Within ML-r²SCAN with HSE06's shift, amorphous Si91Mg9 oxynitride with 18% N (remark: a learned potential made the glass; this method failed a lab check) is found to have a predicted Tauc gap energy ET of 5.9 eV. amorphous As55Sb29Ge16 was studied in ML-r²SCAN with HSE06's shift (remark: a learned potential made the glass; this method failed a lab check), where its predicted Tauc gap energy ET equals 0.4 eV. amorphous Sb38K19Te43 was studied in ML-r²SCAN with HSE06's shift (remark: a learned potential made the glass; this method failed a lab check), where its predicted Tauc gap energy ET equals 0.9 eV. amorphous 60.8SnO2–12.3Ga2O3–22.2SiO2–4.7Al2O3 (mol%) was studied in ML-r²SCAN with HSE06's shift (remark: a learned potential made the glass; this method failed a lab check), where its predicted Tauc gap energy ET equals 3.0 eV. Within ML-r²SCAN with HSE06's shift, amorphous Si10Sn9Te33S48 (remark: a learned potential made the glass; this method failed a lab check) is found to have a predicted Tauc gap energy ET of 0.7 eV. Within ML-r²SCAN with HSE06's shift, amorphous 67Ta2O5–16.5Bi2O3–16.5WO3 (mol%) (remark: a learned potential made the glass; this method failed a lab check) is found to have a predicted Tauc gap energy ET of 4.2 eV. Within ML-r²SCAN with HSE06's shift, amorphous 25.8Al2O3–40.3HfO2–34SiO2 (mol%) (remark: a learned potential made the glass; this method failed a lab check) is found to have a predicted Tauc gap energy ET of 6.0 eV. Within ML-r²SCAN with HSE06's shift, amorphous 71.1SiO2–25.8ZrO2–3.1P2O5 (mol%) (remark: a learned potential made the glass; this method failed a lab check) is found to have a predicted Tauc gap energy ET of 6.0 eV.